amorphous In97Zn3 oxide / ML-DFT (r2SCAN) (remark: a learned potential made the glass) / static dielectric constant 16
C6H9N3S in P-1 / ML-DFT (r2SCAN) / bulk modulus 11 GPa
lutetium vanadate in I4_1/amd, interstitial Cu / ML-DD-RSH-CAM (remark: further charges may be stable) / transition level above valence band (+1/0) 4.5 eV
ZrTaN3 in Pnma / ML-DFT (r2SCAN) / predicted band gap 0.1 eV
ZrZnBi2O6 in Cmc2_1 / ML-hybrid DFT (HSE06) / predicted band gap 3.6 eV
a-Ta2O5–Y2O3–Al2O3 (79 mol% Ta2O5, 17 mol% Y2O3, 4 mol% Al2O3) / ML-r2SCAN with HSE06's shift (remark: a learned potential made the glass; this method failed a lab check) / predicted Tauc gap 4.8 eV
FeCuKSe2(105) surface in I-4m2 / ML-DFT (r2SCAN) / adsorption energy of H by r2SCAN 0.5 eV
TlRb2KAt4(0001) surface in R-3m / ML-r2SCAN+rVV10 / surface energy 0.2 J/m2
elemental silicon in Fd-3m, substitutional Bi dopant / ML-r2SCAN with HSE06 band edges (remark: further charges may be stable) / transition level above valence band (+1/0) 1.0 eV
InRh3 in P6_3/mmc / ML-DFT (r2SCAN) / predicted band gap 0.0 eV
ZrCe2Li3Se6(31-1) surface in C2/m / ML-r2SCAN+rVV10 / surface energy 0.6 J/m2
Au3RuP3 in Pm / ML-r2SCAN+rVV10 / plasma frequency 3.4 eV
elemental bismuth in R-3m, dilute Al dopant / ML-r2SCAN+rVV10 / heat of solution from its element 0.8 eV
a-Si15As36Sb13Te23Se13 (at.%) / ML-r2SCAN+D3 (remark: a learned potential made the glass) / predicted gap without tail states 1.3 eV
AlZnSi2Rh4 in Pnma / ML-DFT (r2SCAN) / plasma frequency 3.9 eV
BiAs3Pd4Pb(110) surface in Cmm2 / ML-DFT (r2SCAN) / surface energy 0.7 J/m2